A fitted model's guesses for materials that may not exist (not simulated directly):

| formula | symmetry | system | functional | result |
|---|---|---|---|---|
| LiIr2Sn2Ge2 | R-3m | (0001) surface | ML-RPBE | adsorption energy of COOH by RPBE -0.2 eV |
| Li1 Mo1 N2 (10-10) | P63/mmc, hexagonal | - | an ML model of the study of adsorption in HSE06+D4 (starting from r²SCAN's structures) | adsorption energy of OH by HSE06+D4 -0.8 eV |
| Ni5 Sb3 Sr1 (010) | Cmcm, orthorhombic | - | an ML model of the study of adsorption in HSE06 (starting from r²SCAN+rVV10's structures) | adsorption energy of CO by HSE06 -1.8 eV |
| Gd1 Ge1 Ta1 (112) | P4/nmm, tetragonal | - | ML-RPBE | adsorption energy of N by RPBE -2.1 eV |